Surrogate-model predictions

ML-hybrid DFT (HSE06) gives interstitial Co next to interstitial Cu in 2H-MoS2 (space group P63/mmc) (remark: shallow levels aren't counted) a donor ionization energy (0/+) of 0.65 eV.
ML-hybrid DFT (HSE06) predicts that the zirconium-cobalt pair (Zr_{Ga}–Co_{i}) in beta-gallium sesquioxide (space group C2/m) has a binding energy Eb for (Zr_{Ga}–Co_{i})^3+ formed from Zr_{Ga}^+ + Co_{i}^2+ (positive if bound) of -0.91 eV.